Rough figures, taken from calculations and perturbed at random

At the approximate hybrid DFT (HSE06) level, a pair made of a F interstitial and an Al-on-Ga substitution in indium gallium zinc oxide (InGaZnO<sub>4</sub>) [P2/m] (atomically ordered alloy) (remark: Al_Ga–F_i(+1) can rearrange into a lower defect; Al_Ga–F_i can rearrange into a lower defect) shows a (+/0) thermodynamic transition level above the valence band edge of 0.33 eV.
At the approximate hybrid DFT (HSE06) level, a pair made of a B-on-Si substitution and a B-on-C substitution in 4H-SiC [P6<sub>3</sub>mc] shows a (0/-) thermodynamic transition level above the valence band edge of 1.29 eV.